Surrogate-model predictions

Compound  Symmetry  System  Functional  Remark  Result
α-quartz silica  No. 154  Fe–Ca defect pair (Fe(Si)–Ca(Si))  surrogate HSE06  shallow levels aren't counted  transition level above valence band (+1/0) 0.98 eV
silicon  -  Na–I defect pair (Na(i)–I(Si))  ML-estimated HSE06  shallow levels aren't counted  transition level above valence band (+3/+2) 0.06 eV